* hexagonal WSe2(0001)/tetragonal CuInS2(110): ML-r2SCAN+rVV10 with HSE06 band edges valence offset (film less substrate) 0.49 eV
* hexagonal BN(0001)/tetragonal BaTiO3(210): ML-r2SCAN+rVV10 with HSE06 band edges valence offset (film less substrate) 0.13 eV
* orthorhombic BaI2(001)/AgFeO2(10-10) (P63/mmc): ML-r2SCAN+rVV10 with HSE06 band edges valence offset (film less substrate) 0.30 eV
* cubic SiC2N4(110)/monoclinic Ga2Se3(010): ML-r2SCAN+rVV10 with HSE06 band edges valence offset (film less substrate) -1.61 eV
* Fm-3m Rb2S(110) on Ibam SiSe2(010): ML-r2SCAN+rVV10 with HSE06 band edges valence offset (film less substrate) 1.60 eV
* Pnma TcP3(100) on I-4 Hg2GeSe4(001): ML-r2SCAN+rVV10 with HSE06 band edges valence offset (film less substrate) 0.37 eV
* rhombohedral BiI3(0001)/cubic CaS(100): ML-r2SCAN+rVV10 with HSE06 band edges valence offset (film less substrate) -1.26 eV
* α-CaF2(110)/tetragonal ThOS(001): ML-r2SCAN+rVV10 with HSE06 band edges valence offset (film less substrate) -2.98 eV
* bixbyite Ho2O3(100)/monoclinic HfSe3(001): ML-r2SCAN+rVV10 with HSE06 band edges (remark: 4f levels left out) valence offset (film less substrate) -1.47 eV
* cubic Mg2Sn(111)/orthorhombic MoO3(100): ML-r2SCAN+rVV10 with HSE06 band edges valence offset (film less substrate) 3.15 eV
* orthorhombic TaVO5(100)/tetragonal MgAs4(101): ML-r2SCAN+rVV10 with HSE06 band edges valence offset (film less substrate) -3.14 eV
* cubic AlP(110)/t-ZrO2(101): ML-r2SCAN+rVV10 with HSE06 band edges valence offset (film less substrate) 2.97 eV
* pyrochlore Gd2Ti2O7(100)/cubic Ge(111): ML-r2SCAN+rVV10 with HSE06 band edges (remark: 4f levels left out) valence offset (film less substrate) -3.67 eV
* I4/mmm Na4OI2(001) on P-3m1 Li2CeP2(0001), fit 2: ML-r2SCAN+rVV10 with HSE06 band edges valence offset (film less substrate) -1.34 eV
* cubic LaN(100)/orthorhombic GeAsSe(001): ML-r2SCAN+rVV10 with HSE06 band edges valence offset (film less substrate) 1.38 eV
* P41212 SiO2(101) on Cm ScAl3N4(010) [wurtzite (11-20)]: ML-r2SCAN+rVV10 with HSE06 band edges valence offset (film less substrate) -2.05 eV